Machine-learning estimates for possibly hypothetical materials (not simulated directly).

formula	symmetry	case	theory	remark	result
Bi2MnO4	Imm2	-	ML-r²SCAN+U+rVV10 and HSE06	-	static dielectric constant κ 27.0
melt-quenched amorphous Sc-La-Hf-O (cation ratio Sc:La:Hf = 52:41:7)	-	-	ML-r²SCAN with HSE06's shift	a learned potential made the glass; this method failed a lab check	estimated Tauc bandgap Eg 5.28 eV
FeTiO₃F	#9	-	ML-r²SCAN+U	-	estimated VBM–CBM gap 2.58 eV
VP₄O₁₂(001) slab	#60	-	ML-r²SCAN+U	-	specific surface energy 0.57 J/m^2
interface of PbHfₓSn₁₋ₓO₃ (x = 0.25) with BaₓSr₁₋ₓHfO₃ (x = 0.5) on PrScO₃(001)	-	-	an ML model of a dielectric-dependent hybrid+SOC	this method failed a lab check	barrier height for holes going from PbHf₀.₂₅Sn₀.₇₅O₃ to Ba₀.₅Sr₀.₅HfO₃ 0.98 eV
C₁₂H₁₄N₂O	#4	-	ML-r²SCAN and HSE06	-	ion-clamped dielectric constant 2.78
K₇AlIn₈Te₉	#9	-	ML-HSE06	-	estimated VBM–CBM gap 1.53 eV
interface of In₀.₃₇₅Ga₀.₆₂₅As₀.₇₅P₀.₂₅ with Ge on Si₀.₅Ge₀.₅(001)	-	-	ML-HSE06+SOC	this method failed a lab check	barrier height for holes going from In₀.₃₇₅Ga₀.₆₂₅As₀.₇₅P₀.₂₅ to Ge -0.53 eV
Na2Sc4In4NiPd	P63/mmc	-	ML-r2SCAN	-	modulus of rigidity 26.0 GPa
C₈H₂₀Cl₄As₂Pb	#14	-	ML-r²SCAN+rVV10	-	hole effective mass mp* 0.94 m0
YAgZn₃	#63	-	ML-r2SCAN	-	formation energy -0.29 eV/atom
Sr9Cu2Zn4O14	C2/m	Li on Zn's site, in the growth that favours it most	ML-r²SCAN with HSE06 band edges	further charges may be stable	defect formation energy with EF halfway between the VBM and CBM 0.28 eV